Properties predicted by machine learning for real and hypothetical materials (not calculations)

ML-r2SCAN+rVV10 with HSE06 band edges predicts that tetragonal MgF<sub>2</sub> (110)/orthorhombic CaSO<sub>4</sub> (010) has a VBO (MgF<sub>2</sub> − CaSO<sub>4</sub>) of -2.18 eV. ML-r2SCAN+rVV10 with HSE06 band edges gives rhombohedral BaSiF<sub>6</sub> (11-20)/cubic AlP (111)A, lattice match 2 a VBO (BaSiF<sub>6</sub> − AlP) of -5.98 eV.